ML estimates for materials that may not exist:

Within ML-r2SCAN, Ca<sub>5</sub>PbS<sub>6</sub> (C2/m) is found to have a mean lattice thermal conductivity with one isotope of each element at 300 K by the Boltzmann equation in r2SCAN of 4.5 W/(m K).

Within ML-r2SCAN, SrMgOTe (P3m1) (300 K) is found to have an isotopically pure lattice thermal conductivity of 5.5 W/(m K).

Within ML-r2SCAN, CsHg<sub>2</sub>GaSe<sub>4</sub> (P3<sub>1</sub>21) (temperature: 300) is found to have a mean lattice thermal conductivity with one isotope of each element at 300 K by the Boltzmann equation in r2SCAN of 0.40 W/(m K).

Tl<sub>2</sub>Sr<sub>2</sub>O<sub>5</sub> (Cmc2<sub>1</sub>) was studied in ML-r2SCAN, where its mean lattice thermal conductivity with one isotope of each element at 300 K by the Boltzmann equation in r2SCAN equals 2.22 W/(m K).

RbSnP (Cmc2<sub>1</sub>) was studied in ML-r2SCAN, where its mean lattice thermal conductivity with one isotope of each element at 300 K by the Boltzmann equation in r2SCAN equals 1.97 W/(m K).

KLi<sub>2</sub>YP<sub>2</sub> (P-3m1) (temperature: 300) was studied in ML-r2SCAN, where its mean lattice thermal conductivity with one isotope of each element at 300 K by the Boltzmann equation in r2SCAN equals 4.0 W/(m K).

Ba<sub>3</sub>Zn<sub>9</sub>Te<sub>8</sub>O<sub>4</sub> (Fmm2) was studied in ML-r2SCAN+rVV10, where its mean lattice thermal conductivity with one isotope of each element at 300 K by the Boltzmann equation in r2SCAN equals 1.24 W/(m K).

Y<sub>2</sub>CuAuO<sub>4</sub> (P-6m2) (300 K) was studied in ML-r2SCAN, where its isotopically pure lattice thermal conductivity equals 11.6 W/(m K).

BaTeO3 (R3c) (at 300 K) was studied in ML-r2SCAN, where its isotopically pure lattice thermal conductivity equals 0.97 W/(m K).

Within ML-r2SCAN+U, MgThV<sub>2</sub>O<sub>8</sub> (P2<sub>1</sub>) (300 K) is found to have an isotopically pure lattice thermal conductivity of 2.17 W/(m K).

GaAl<sub>5</sub>Sb<sub>2</sub>As<sub>4</sub> (P-4m2) (temperature: 300) was studied in ML-r2SCAN+rVV10, where its mean lattice thermal conductivity with one isotope of each element at 300 K by the Boltzmann equation in r2SCAN equals 41 W/(m K).

Within ML-r2SCAN+U, CrNbO<sub>5</sub> (P2<sub>1</sub>/c) (300 K) is found to have an isotopically pure lattice thermal conductivity of 4.0 W/(m K).